{"formula": "Y₂Al₃FePd₈", "sg": "P2₁/m, monoclinic", "xc": "ML-r2SCAN meta-GGA", "reflectance at 450 nm [%]": 50}
{"formula": "BaNi₂Se₄", "sg": "Immm, orthorhombic", "xc": "ML-r2SCAN meta-GGA", "reflectance at 450 nm [%]": 34}
{"formula": "NdMgB₄", "sg": "P6/mmm, hexagonal", "xc": "ML-r2SCAN meta-GGA", "reflectance at 450 nm [%]": 36}
{"formula": "Ca9Mg3Sc16Cu8Ag4", "sg": "P4mm", "xc": "ML-r2SCAN meta-GGA", "reflectance at 450 nm [%]": 47}
{"formula": "Mg₂Sn₅", "sg": "Pmmn, orthorhombic", "xc": "ML-r2SCAN meta-GGA", "reflectance at 450 nm [%]": 80}
{"formula": "HfMg₃Al₄Au₂", "sg": "Cmmm, orthorhombic", "xc": "ML-r2SCAN meta-GGA", "reflectance at 450 nm [%]": 60}
{"formula": "CaGaP", "sg": "Cmcm, orthorhombic", "xc": "ML-r2SCAN meta-GGA", "reflectance at 450 nm [%]": 40}
{"formula": "LaNi₅Ge₂", "sg": "Immm, orthorhombic", "xc": "ML-r2SCAN meta-GGA", "reflectance at 450 nm [%]": 47}
{"formula": "Hf4AuAs2N", "sg": "P-3m1", "xc": "ML-r2SCAN meta-GGA", "reflectance at 450 nm [%]": 44}
{"formula": "Sr₂Pd₆MgSi", "sg": "C2/m, monoclinic", "xc": "ML-r2SCAN meta-GGA", "reflectance at 450 nm [%]": 53}
{"formula": "Co₆RhPt", "sg": "Fm3̄m, cubic", "xc": "ML-r2SCAN meta-GGA", "reflectance at 450 nm [%]": 62}
{"formula": "TiV₃Ga₂B₂", "sg": "P3m1, trigonal", "xc": "ML-r2SCAN meta-GGA", "reflectance at 450 nm [%]": 50}
{"formula": "Sr₂Mg₄Zn₃In", "sg": "P4̄m2, tetragonal", "xc": "ML-r2SCAN meta-GGA", "reflectance at 450 nm [%]": 57}
{"formula": "Ir₂PdMn₃", "sg": "P4/mmm, tetragonal", "xc": "ML-r2SCAN meta-GGA", "reflectance at 450 nm [%]": 57}
{"formula": "CaPd₆Ag₆", "sg": "P2₁2₁2, orthorhombic", "xc": "ML-r2SCAN meta-GGA", "reflectance at 450 nm [%]": 49}
{"formula": "ZrCo4Zn", "sg": "F-43m", "xc": "ML-r2SCAN meta-GGA", "reflectance at 450 nm [%]": 54}
{"formula": "Dy4Si5Ge2", "sg": "P2/m", "xc": "ML-r2SCAN meta-GGA", "reflectance at 450 nm [%]": 52}
{"formula": "Ti₆Fe₅Tc₃Sn₅", "sg": "Fm3̄m, cubic", "xc": "ML-r2SCAN meta-GGA", "reflectance at 450 nm [%]": 53}
{"formula": "Ca₂AlSi₂Ni₆", "sg": "P4/nmm, tetragonal", "xc": "ML-r2SCAN meta-GGA", "reflectance at 450 nm [%]": 49}
{"formula": "Sr₂Ni₃SbGe₄", "sg": "P4̄m2, tetragonal", "xc": "ML-r2SCAN meta-GGA", "reflectance at 450 nm [%]": 43}
{"formula": "NbCuMg", "sg": "P6̄m2, hexagonal", "xc": "ML-r2SCAN meta-GGA", "reflectance at 450 nm [%]": 56}
{"formula": "La₇Ga₂Al₂", "sg": "C2/m, monoclinic", "xc": "ML-r2SCAN meta-GGA", "reflectance at 450 nm [%]": 61}
{"formula": "Ni₂₂Ge₇S₄", "sg": "Amm2, orthorhombic", "xc": "ML-r²SCAN+rVV10", "reflectance at 450 nm [%]": 49}
{"formula": "ZrTcB₂", "sg": "Amm2, orthorhombic", "xc": "ML-r2SCAN meta-GGA", "reflectance at 450 nm [%]": 48}
{"formula": "MgZn₈Co₄Hg", "sg": "Amm2, orthorhombic", "xc": "ML-r2SCAN meta-GGA", "reflectance at 450 nm [%]": 56}
{"formula": "LaPd₅Sn₃", "sg": "Cmcm, orthorhombic", "xc": "ML-r2SCAN meta-GGA", "reflectance at 450 nm [%]": 47}
{"formula": "Ca3Lu8MgGe4C4", "sg": "C2/m", "xc": "ML-r2SCAN meta-GGA", "reflectance at 450 nm [%]": 43}
{"formula": "Mn₃S₄", "sg": "Fd3̄m, cubic", "xc": "ML-r2SCAN meta-GGA", "reflectance at 450 nm [%]": 30}
{"formula": "La₂PtGa₃", "sg": "Pmm2, orthorhombic", "xc": "ML-r2SCAN meta-GGA", "reflectance at 450 nm [%]": 43}
{"formula": "Pd5CuBi2", "sg": "I4/mmm", "xc": "ML-r2SCAN meta-GGA", "reflectance at 450 nm [%]": 59}
{"formula": "Y₃AlVFe₅", "sg": "P4/mmm, tetragonal", "xc": "ML-r2SCAN meta-GGA", "reflectance at 450 nm [%]": 50}
{"formula": "Y₈Ga₄Ge₂TeP₂Se₄", "sg": "I4̄, tetragonal", "xc": "ML-r2SCAN meta-GGA", "reflectance at 450 nm [%]": 35}